Approximate values from a learned model for materials that may not exist (not first-principles results)

amorphous TixSi1−xO2 (x = 0.6) on 1L MoS2
functional: ML-r2SCAN with hybrid band edges
remark: a learned potential made the glass; this method failed a lab check
electron injection barrier: 1.05 eV

As3S3F3 [R-3], (0001) surface
functional: ML-r2SCAN+rVV10
E_surf: 0.13 J/m2

2L-CoC2N2S2
functional: ML-r2SCAN+rVV10
remark: this method failed a lab check
work of separation W_sep: 0.219 J/m2

amorphous Zn0.9Y0.1O1.05 on 4H-SiC
functional: ML-r2SCAN with hybrid band edges
remark: a learned potential made the glass; this method failed a lab check
electron injection barrier: -1.76 eV

bilayer Ta2PtSe6
functional: ML-r2SCAN+rVV10
remark: this method failed a lab check
work of separation W_sep: 0.343 J/m2

orthorhombic OsAs2(010)/cubic Rb2Te(110) interface
functional: ML-r2SCAN+rVV10 with HSE06 band edges
valence band discontinuity ΔEv (positive if higher in OsAs2): 0.64 eV

I4/mmm TaNi2(110) on P42/mnm SnO2(100), fit 2
functional: ML-r2SCAN+rVV10 with HSE06 band edges
remark: this method failed a lab check
n-type barrier height: -0.33 eV

orthorhombic VCrRePS8 [Pmc21]
functional: ML-r2SCAN+rVV10
K0: 41.7 GPa

glassy Ta0.49Al0.28Hf0.23O2.105
functional: ML-r2SCAN with HSE06's shift
remark: a learned potential made the glass; this method failed a lab check
predicted Tauc optical gap: 4.87 eV

Fm-3m RbF(100) on Fd-3m CoCr2O4(110), fit 2
functional: ML-r2SCAN+rVV10
remark: this method failed a lab check
W_sep: 0.69 J/m2

anosovite-type Ta3N5(110) grown on antiferroelectric PbZrO3(100)
functional: ML-r2SCAN+rVV10
remark: this method failed a lab check
W_sep: 1.10 J/m2

monoclinic Sr2(TeS4)F2 [C2/c]
functional: ML-DFT (r2SCAN)
average electron effective mass: 0.63 m0

tetragonal SrCe3Cu3B3Ir6 [I41/amd]
functional: ML-DFT (r2SCAN)
predicted electronic band gap: 0.00 eV

hexagonal ZrGaC3 [P6/mmm]
functional: ML-DFT (r2SCAN)
formation energy per atom: -0.18 eV atom⁻¹

tetragonal CdSiAs2(101) grown on cubic BaZrO3(100)
functional: ML-r2SCAN+rVV10
remark: this method failed a lab check
W_sep: 0.62 J/m2

SrPt2Al3 [C2/m]
functional: ML-DFT (r2SCAN)
formation energy per atom: -0.97 eV atom⁻¹

Ge/In0.25Al0.75P on GaAs(001)
functional: ML-HSE06 with spin–orbit coupling
remark: this method failed a lab check
conduction band discontinuity ΔEc (positive if higher in In0.25Al0.75P): -0.14 eV

film of Li(110) on KBr(110)
functional: ML-r2SCAN+rVV10
remark: this method failed a lab check
W_sep: 0.33 J/m2

tetragonal AlGaAs2(112) [zincblende (110)] grown on trigonal Hf2N2S(0001)
functional: ML-r2SCAN+rVV10
remark: this method failed a lab check
W_sep: 0.83 J/m2

glassy As28Ge18P10Se44
functional: ML-r2SCAN+rVV10
remark: a learned potential made the glass
Young's modulus: 21.2 GPa

monoclinic Sr2CuC3O9 [Pc]
functional: ML-r2SCAN+U, with HSE06's ε∞
εs: 8.1

tetragonal Ti5VFe4 [P4/mmm]
functional: ML-DFT (r2SCAN)
ħω_p: 2.91 eV

monoclinic Nb3Al2Ga3Bi2O18 [Pc]
functional: ML-DD-r2SCANH with spin-orbit coupling
predicted electronic band gap: 4.46 eV

orthorhombic Y2ScAg [Imm2]
functional: ML-DFT (r2SCAN)
electron-phonon resistivity at 300 K: 70 μΩ·cm